Machine-learning estimates, not calculations

MgCu2-type ZrW₂ (111) grown on face-centered cubic Al (111) by ML-predicted r2SCAN+rVV10 → ideal work of separation (W_sep) 4.5 J m⁻²
TaN (10-11) (P-62m) grown on rhombohedral KLaO₂ (10-14) by ML-predicted r2SCAN+rVV10 (remark: this method failed a lab check: work of separation) → ideal work of separation (W_sep) 1.2 J m⁻²